ML-r2SCAN meta-GGA predicts that Mg2Sr4Ca3 (space group #69) has a visible light transmittance of a 10 nm film of 65.9 %.

ML-r2SCAN meta-GGA gives Sc4KBiSe2 (space group #10) a visible light transmittance of a 10 nm film of 46.6 %.

ML-r2SCAN meta-GGA gives RuAgSn4 (space group #140) a visible light transmittance of a 10 nm film of 17.1 %.

ML-r2SCAN meta-GGA gives CaRh5Sb2 (space group Immm) a visible light transmittance of a 10 nm film of 23.8 %.

ML-r2SCAN meta-GGA predicts that Li2HfAl (space group F-43m) has a visible light transmittance of a 10 nm film of 24.5 %.

ML-r2SCAN meta-GGA gives Sc2CoAs (space group #225) a visible light transmittance of a 10 nm film of 25.8 %.

ML-r2SCAN meta-GGA gives Ba3Cr4Pt3Rh4 (space group Amm2) a visible light transmittance of a 10 nm film of 24.6 %.

ML-r2SCAN meta-GGA predicts that ZrOsB (space group #51) has a visible light transmittance of a 10 nm film of 18.6 %.

ML-r2SCAN meta-GGA predicts that Mn5Pd4Pt4 (space group Cmcm) has a visible light transmittance of a 10 nm film of 15.8 %.

ML-r2SCAN meta-GGA gives Sr2PtInO6 (space group Fm-3m) a visible light transmittance of a 10 nm film of 90 %.

ML-r2SCAN meta-GGA predicts that Ir2Pt9Au (space group #123) has a visible light transmittance of a 10 nm film of 14.9 %.

ML-r2SCAN meta-GGA gives Ni3ZnGa3 (space group #166) a visible light transmittance of a 10 nm film of 43.6 %.

ML-r2SCAN meta-GGA gives BaAuTl (space group #12) a visible light transmittance of a 10 nm film of 35.8 %.

ML-r2SCAN meta-GGA gives Mg8Cu2Ga (space group #71) a visible light transmittance of a 10 nm film of 13.6 %.

ML-r2SCAN meta-GGA predicts that strontium disilicide (space group #141) has a visible light transmittance of a 10 nm film of 43.5 %.

ML-r2SCAN meta-GGA predicts that La3Cd (space group #221) has a visible light transmittance of a 10 nm film of 23.1 %.